Estimates from a network trained on simulations for possibly hypothetical materials (not first-principles results):

ML-DFT (r2SCAN) gives non-crystalline SiAlLaOxNy (Si:Al:La = 43:43:14, O:N = 74:26) (remark: a learned potential made the glass) a static dielectric constant ε_0 of 10.1.
ML-r2SCAN+rVV10 predicts that a film of NbGa₃(001) (I4/mmm) on CoSn(0001) (P6/mmm) (remark: this method failed a lab check) has a work of separation of 3.60 J/m².
ML-HSE06 + SOC predicts that an In₀.₃₇₅Al₀.₃₇₅Ga₀.₂₅As/GaAs₀.₄₃₇₅Sb₀.₅₆₂₅ heterostructure, coherently strained to (001)-oriented InAs (remark: this method failed a lab check) has a VBM of the first layer relative to the second layer of -0.46 eV.
ML-DFT (r2SCAN) predicts that non-crystalline Si₀.₅₅B₀.₂₉P₀.₁₆O₁.₉₃₅ (remark: a learned potential made the glass) has a static dielectric constant ε_0 of 3.85.
ML-DFT (r2SCAN) gives the Ru–V antisite pair in RuV₂O₇ [Pa-3, cubic] (charge: 0) a site-exchange energy for two neighboring atoms of 1.98 eV.
ML-DFT (r2SCAN) gives the (001) facet of sodium bismuth sulfide (NaBiS₂) [C2/c, monoclinic] (from the bulk band edges) an ionization energy of 4.67 eV.
ML-r2SCAN with HSE06 band edges predicts that a Si dopant on a Ga site (Si_Ga) in YGaO₃ [Pnma, orthorhombic] (growth conditions most conducive to defect formation) (remark: further charges may be stable) has a formation energy ΔE_f with the Fermi level at the center of the bandgap of 0.26 eV.
ML-r2SCAN with HSE06 band edges predicts that an O dopant on an As site (O_As) in MgAs₄ [P4₁2₁2, tetragonal] (remark: further charges may be stable) has a trap level E_t − E_v (+/0) of 0.30 eV.
ML-r2SCAN+rVV10 predicts that ThCu₅Ga(112) surface [Pnma, orthorhombic] has a WF of 4.03 eV.
ML-DFT (r2SCAN) gives InGa₄As₅(120) surface [I-4, tetragonal] an E_surf of 0.70 J/m².
ML-hybrid DFT (HSE06) gives NaPdScF₆(0001) surface [P-31c, trigonal] (from the bulk band edges) an ionization energy of 8.92 eV.
ML-DFT (r2SCAN) gives LaCuSnGePt [P4/mmm, tetragonal] an intrinsic resistivity at 300 K of 18.2 micro-ohm cm.
ML-DFT (r2SCAN) gives V₃W₂O₁₂(010) surface [Pbcn, orthorhombic] a WF of 5.84 eV.
ML-HSE06 + SOC gives In0.9375Ga0.0625As/AlSb on InAs(001) (remark: this method failed a lab check) a CBM of the second layer relative to the first layer of 1.37 eV.
ML-r2SCAN+rVV10 gives a film of W₅Si₃(100) (I4/mcm) on Pt(111) (Fm-3m) (remark: this method failed a lab check) a work of separation of 4.27 J/m².
ML-DFT (r2SCAN) predicts that AlGaAs₂(001) contacted by C₄₉-TiSi₂ has an energy per unit interface area of 0.77 J/m².